Surrogate-model predictions

Compound, Space group, System, Theory, Remark, Result
tetragonal hafnium silicate, I41/amd, Mg_Hf–Mg_Si, surrogate HSE06, -, binding energy of the complex for E_F at the CBM (positive if bound) -1.4 eV
gallium nitride, -, V_N–V_N, ML-predicted HSE06, shallow levels aren't counted, trap level E_t − E_v (+1/+2) 2.4 eV
monoclinic ZrO2, P21/c, B on Zr's site next to C on O's site, ML-HSE06, -, binding energy of the complex for neutral defects (positive if bound) 4.5 eV
Si, Fd-3m, "Sb migration by the interstitial mechanism, diamond-cubic, charge -1", estimated r2SCAN, -, migration barrier 0.86 eV
4H-silicon carbide, P63mc, C_Si–Sn_Si, ML-estimated HSE06, -, binding energy of the complex for C_Si× + Sn_Si× ⇌ (C_Si–Sn_Si)× (positive if bound) 0.19 eV
monoclinic HZO, Pc, "Fe_i–O_i, alloy with ordered site occupancy", estimated HSE06, -, binding energy of the complex for Fe_i•• + O_i′′ ⇌ (Fe_i–O_i)× (positive if bound) 1.21 eV
gallium arsenide, -, Ga_As–Zr_Ga, ML-predicted HSE06, -, binding energy of the complex for neutral defects (positive if bound) 1.55 eV
Ga2O3, C2/m, "Pd migration by the interstitial mechanism, β-phase, charge +1", ML-r2SCAN, -, migration barrier 0.23 eV